Estimated by a model fitted to DFT

1. zinc-blende GaP [F-43m], complex of O at an interstitial site and S on the P sublattice at nearest-neighbour separation: ML-predicted HSE06 energy gain upon S_P(+1) + O_i(0) → S_P–O_i(+1) 0.16 eV
2. wurtzite BeO [P63mc], Cl at a site normally held by O with a single O vacancy as its nearest neighbour: ML-HSE06 (remark: shallow levels aren't counted) ε(0/-1) above the valence band maximum 7.21 eV
3. β-Si3N4 [P63/m], Mg on Si's site next to Sn on Si's site: surrogate HSE06 (remark: shallow levels aren't counted) distance of the +1/0 level below the conduction band 5.71 eV
4. 2H-WSe2 [P63/mmc], F on Se's site next to interstitial Cr: ML-HSE06 (remark: shallow levels aren't counted) thermodynamic 0/-1 level above the valence band 1.36 eV
5. Al2O3, Ta in interstitial configuration [+5], θ-phase: estimated r2SCAN kinetic barrier to long-range diffusion 2.33 eV
6. HfO2 [P21/c], vacancy-assisted C on O sites (with V_O), q = +2, monoclinic: estimated r2SCAN migration barrier 2.41 eV
7. rutile GeO2, nearest-neighbor pair of interstitial germanium and a Cd_Ge substitution: surrogate HSE06 (remark: shallow levels aren't counted) +2/0 ionization level above the VBM 3.05 eV
8. wurtzite AlN [P63mc], Br on the N sublattice directly beside In at a site normally held by Al: surrogate HSE06 binding energy of the complex formed via Br_N(+2) + In_Al(0) → Br_N–In_Al(+2) -0.01 eV